Estimates, from a fitted model

Columns: ML-estimated fundamental band gap [eV]; ML-estimated highest Raman-active frequency [cm⁻¹]; ML-estimated bulk modulus B [GPa]; ML-estimated enthalpy of formation from the elements [eV per atom]; ML-estimated α_L [10⁻⁶/K]
GeRu2O6, 0.63 779 247 -1.33 6.5
Ca4C3, 1.13 877 57 -0.22 14.0
K0.03LaNa0.97O2, 5.21 476 78 -2.96 15.4
Ba4Ga4.5Al0.5CuSe12, 1.91 363 40.7 -1.37 13.1
Ba2CaP2O8, 7.11 1085 82 -3.27 14.0
RbCaBr3, 6.45 207 17.7 -2.29 33.7
Y3MnAlS6.95O0.05, 2.27 467 69 -1.96 11.0
Li0.11Na0.89AsSe2, 1.72 303 21.4 -0.61 26.6